ML estimates for known or invented materials (not first-principles results)

Calculations on OSSnZn [P1] with ML-r²SCAN and HSE06 yield a high-frequency relative permittivity of 6.15.
With ML-HSE06, we obtain for the hydrogen interstitial in Ba<sub>2</sub>GaGeN [P2<sub>1</sub>/m] (remark: further charges may be stable) a (+/0) donor level above the valence band of 0.35 eV.
Calculations on AgCl<sub>6</sub>HRb<sub>2</sub> [P2<sub>1</sub>] with ML-r²SCAN+rVV10 yield a CBM effective mass of 1.49 m₀.
Calculations on AlF<sub>4</sub>LuS [P2<sub>1</sub>/c] with ML-r²SCAN+rVV10 yield a predicted energy gap of 3.57 eV.
With ML-r²SCAN+rVV10, we obtain for amorphous Sc<sub>2</sub>O<sub>3</sub>-SnO<sub>2</sub>-In<sub>2</sub>O<sub>3</sub> (molar ratio 48.8:42.5:8.7) (remark: a learned potential made the glass) a tensile modulus of 133 GPa.
With an ML model of a dielectric-dependent hybrid+SOC, we obtain for β-Al0.75Ga1.25O3/β-Al1.25In0.25Ga0.5O3 on β-In0.25Ga1.75O3(001) (remark: this method failed a lab check) a valence-band edge of the first layer above that of the second layer of 0.19 eV.
With ML-r²SCAN, we obtain for a dilute Sr solute in La [P63/mmc] a solution enthalpy referenced to the pure solute element of 0.42 eV.
With ML-r²SCAN, we obtain for crystalline Ta3ZrC4 on amorphous Al2O3 (remark: a learned potential made the glass; this method failed a lab check) an effective work function (EWF) of 3.80 eV.
Calculations on Mn<sub>3</sub>Si<sub>2</sub>Ta<sub>4</sub> [P-62m] with ML-r²SCAN yield a ΔE<sub>f</sub> of -0.35 eV per atom.
Calculations on amorphous In<sub>2</sub>O<sub>3</sub>-SiO<sub>2</sub>-Al<sub>2</sub>O<sub>3</sub> (molar ratio 67.3:23:9.7) with ML-r²SCAN with HSE06's shift (remark: a learned potential made the glass; this method failed a lab check) yield a predicted Tauc-plot optical bandgap of 2.58 eV.
With ML-r²SCAN+rVV10, we obtain for the face-centered cubic platinum(111)/monoclinic barium bismuthate (010) interface (remark: this method failed a lab check) a work of separation per unit area of 1.81 J m⁻².
With ML-r²SCAN+rVV10, we obtain for C<sub>12</sub>H<sub>32</sub>N<sub>2</sub>O<sub>9</sub> [Pbcm] a hole effective mass m<sub>p</sub>* of 11.0 m₀.
Calculations on C<sub>4</sub>H<sub>8</sub>Br<sub>2</sub>GeO<sub>2</sub> [P-1] with ML-r²SCAN and r²SCAN+rVV10 yield a static k value of 5.41.
With ML-r²SCAN, we obtain for amorphous Fe<sub>77</sub>P<sub>19</sub>Nb<sub>4</sub> (remark: a learned potential made the glass; the modulus is about 15% above a fully relaxed glass's) a tensile modulus of 148 GPa.
Calculations on the Au–Cd antisite pair in Au<sub>2</sub>CdF<sub>8</sub> [P2<sub>1</sub>/c] (charge: 0) with ML-r²SCAN yield an antisite pair formation energy (nearby sites) of 2.15 eV.
Calculations on BiCu<sub>2</sub>GeSe<sub>4</sub> [Pmn2<sub>1</sub>] with ML-r²SCAN+rVV10 yield a free-carrier plasma frequency of 2.30 eV.